crystal & space group & case & method & remark & result \\
\hline
Sc2Ge2O7 & P21/c & - & ML-r²SCAN+rVV10 & - & B$_0$ 145 GPa \\
orthorhombic GdBiCr$_2$O$_8$ (gadolinium bismuth chromium oxide) & #44 & - & ML-r²SCAN+U & - & B$_0$ 109 GPa \\
copper & - & magnesium dissolved at low concentration & ML-DFT (r2SCAN) & - & impurity solution energy relative to its pure element 0.07 eV \\
orthorhombic strontium yttrium oxide & #62 & Sr vacancy hopping, ion charge: 2, path: the easiest & ML-r²SCAN on a learned potential's paths & - & migration energy ΔE$_m$ 0.90 eV \\
NbCuSe$_4$ bilayer & - & - & ML-r²SCAN+rVV10 & this method failed a lab check & work of adhesion 0.350 J/m2 \\
cubic Rb$_4$MnCd$_3$F$_{12}$ (rubidium manganese cadmium fluoride) & #229 & - & ML-DFT (r2SCAN) & - & hole mass 1.83 m_0 \\
tetragonal GeRb$_2$Se$_4$Zn(103) & #121 & - & ML-DFT (r2SCAN) & - & VBM depth below vacuum 4.42 eV \\
HfTaMoPd & F-43m & - & ML-DFT (r2SCAN) & - & heat of formation -0.28 eV per atom \\
HfRe on amorphous Al2O3 & - & - & ML-DFT (r2SCAN) & a learned potential made the glass; this method failed a lab check & effective work function (EWF) 3.67 eV \\
monoclinic H$_2$K$_2$SSe & #6 & - & ML-DFT (r2SCAN) & - & B$_0$ 13.6 GPa \\
amorphous Ta74Ge17Al6Zn3 oxide & - & - & ML-DFT (r2SCAN) & a learned potential made the glass & static dielectric constant 15.2 \\
Sr3MoN4 & Pmn21 & (110) surface & ML-DFT (r2SCAN) & - & VBM depth below vacuum 2.27 eV \\
NiB(010) (Cmcm)/LaOS(110) (Cmce) stack & - & - & ML-r²SCAN+rVV10 with HSE06 band edges & this method failed a lab check & n-type Schottky barrier height 2.13 eV \\
monolayer arsenene on Ni(111) & - & - & ML-r²SCAN+rVV10 & - & work of adhesion W$_{adh}$ for rigid separation 1.70 J/m2 \\
Li2HgGeTe4 & I-42m & Hg and Te on each other's sites, charge: 0 & ML-r²SCAN+rVV10 & - & E$_f$ (close antisite pair) 2.48 eV \\
RbCeCdTe3 & Cmcm & at 300 K & ML-DFT (r2SCAN) & - & lattice thermal conductivity κ$_l$ in the absence of isotopic disorder 0.89 W/m-K \\